Rough figures, taken from calculations and perturbed at random.

With approximate r²SCAN, the lowest obtained energy ΔE_min at 4.0 Å defect spacing and charge -2, measured from the closest-pair configuration for a N–La defect pair (NO–LaHf) in HfO₂ (No. 29) is -0.1 eV.
With exchange and correlation described by approximate r2SCAN+rVV10 with HSE06 band edges, the valence band offset ΔEv (positive if lower in ScVO₄) for the tetragonal magnesium fluoride (110)/tetragonal scandium vanadate (100) heterointerface is -2.13 eV.
For reference, the approximate HSE06 association energy for (Sn_Si-Fᵢ)• formed from Sn_Si× + Fᵢ• (positive means attraction) for a F–Sn defect pair (Fᵢ–Sn_Si) in α-quartz SiO₂ (remark: Sn_Si–F_i(+1) can rearrange into a lower defect; Sn_Si–F_i can rearrange into a lower defect; the host may rearrange around Sn_Si–F_i(+1); F_i(+1) can rearrange into a lower defect; F_i can rearrange into a lower defect) is 0.28 eV.
For the ΔE_seg (bulk reference) for In substituting for Ge in plane 2 (site 3, 2 Ge and 2 Si neighbors) at the a-Ti₀.₅₀(Si,Ge)0.50/Si₀.₅Ge₀.₅ interface, sample 1, the approximate r2SCAN (Ansatz, unrelaxed) value is -0.80 eV.
For P63/mmc Pt2B(0001) on I-42m Cu2CdSnTe4(101) (remark: this method failed a lab check: a barrier's change between two metals on one substrate), approximate r2SCAN+rVV10 with HSE06 band edges gives the Schottky barrier Φn as 0.46 eV.
According to approximate r²SCAN, the segregation energy E_seg from the In₀.₅Ga₀.₅P interior for substitutional Sc on the Al, Ga or In site at the In₀.₅Al₀.₅P/In₀.₅Ga₀.₅P(001) heterointerface (1.55×10¹⁴ cm⁻²) equals about 0.0 eV.
